Values estimated by a neural network for known or invented materials

Calculations on Y7Cu3Mo4N8 (#63) with ML-r2SCAN yield a C33 of 322 GPa.

Calculations on Zr3IrPt2Zn2Ga (#38) with ML-r2SCAN yield a C33 of 222 GPa.

With ML-r²SCAN+U, we obtain for Ti2NbBi2SbO12 (#102) a C33 of 308 GPa.

With ML-r2SCAN, we obtain for ZrNiRh2 (#123) a C33 of 297 GPa.

Calculations on NiSn2PdAuF12 (#8) with ML-r²SCAN+U yield a C33 of 55 GPa.

With ML-r2SCAN, we obtain for (C2H10N2)Br2 (#12) a C33 of 34 GPa.

With ML-r²SCAN+rVV10, we obtain for NaCu5Br12 (#2) a C33 of 26 GPa.

With ML-r²SCAN+rVV10, we obtain for Y4PdO3 (#65) a C33 of 212 GPa.